Estimates, from a fitted model

# ML-estimated melting temperature [K]; ML-estimated volume per atom [Å³]
Ga0.0791Fe1.8979P0.014O3: 1703 10.23
Cl6 La1 Na3: 854 26.0
cubic Cl6 Gd1 Rb3 (No. 225): 1041 34.6
Ca11Sn2N10: 1687 16.81
Rh1 Si2: 1582 14.69
MoF4: 663 12.94
Na1 Nb1 S3: 1075 21.1
La2Yb: 1091 40.0